amorphous Ni65La21Hf14 oxide | ML-DFT (r2SCAN) (remark: a learned potential made the glass) | static dielectric constant 17.5
Er₄O₁₈Sr₇Te in P4/mnc | ML-DFT (r2SCAN) | static dielectric constant 17.9
NO₄Sc in I4 | ML-r²SCAN+rVV10 | predicted band gap 3.37 eV
Cl₃Cu₂K in Immm | ML-r²SCAN+rVV10 | hole mass 2.15 m_e
Bi₃O₇V(010) in P1̄, from the bulk band edges | ML-DFT (r2SCAN) | ionization energy 5.68 eV
C₄H₁₇N₂O₁₂P₃Li₂ in Pc | ML-r²SCAN+rVV10 | bulk modulus 32.2 GPa
Y (0001) in contact with thortveitite-structured Sc₂Si₂O₇ (111) | ML-r²SCAN+rVV10 with HSE06 band edges | electron barrier 1.35 eV
MgS in R3m, Cu on Mg's site | ML-hybrid DFT (HSE06) (remark: further charges may be stable) | transition level above valence band (+1/0) 0.30 eV
Au₃Ca₅ in Ima2 | ML-DFT (r2SCAN) | bulk modulus 39.3 GPa
FeH₆K₃Rb in R3̄ | ML-DFT (r2SCAN) | electron effective mass 1.07 electron masses
melt-quenched amorphous aluminum silicon titanium oxynitride (Al₀.₅Si₀.₄₂Ti₀.₀₈O₁.₀₂₆N₀.₄₈₃) | ML-hybrid DFT (HSE06) (remark: a learned potential made the glass) | predicted gap with tail states 3.36 eV
ordered Sn₀.₇₅Ge₀.₂₅O₂ in Immm, Hᵢ, at the chemical potential limit most favorable to the defect | ML-r²SCAN with HSE06 band edges (remark: further charges may be stable) | formation energy with Fermi level in mid gap -0.47 eV